Learned estimates of DFT results (not simulated directly).

According to ML-DFT (r2SCAN), YKTe$_2$O$_8$ in #82 (at 300 K) has a heat-capacity-weighted anharmonic linewidth (% of frequency) of 2.44.
According to ML-r²SCAN shifted to the HSE06 gap + SOC, KMgNaTe (potassium magnesium sodium telluride) in #216 has a n(0) of 2.88.
According to ML-DFT (r2SCAN), LaPd2O4 in I41/a has an absorptive part of the interband relative permittivity at 5 eV of 4.85.
According to ML-DFT (r2SCAN), Ga2Pd3Cu in P4/mmm has a logarithmic volume derivative of the magnetic moment of 1.46.
According to ML-DD-r²SCANH with spin-orbit coupling, GdGeSe3 in P21/c has a minimum direct energy gap less the fundamental gap with the dielectric-dependent hybrid DD-r²SCANH of 0.124 eV.
According to ML-r²SCAN+rVV10, a film of WC-type MoP(0001) on orthorhombic Si$_2$CN$_4$(100) has a dipole-induced potential shift at the interface of -0.67 eV.
According to ML-DFT (r2SCAN), RbCrCdFe3Ge2As3 in I4mm has a Young's modulus E of 63 GPa.
According to ML-DFT (r2SCAN), BFeHo2Ir in P4/mmm, tetragonal has a C$_{12}$ of 51 GPa.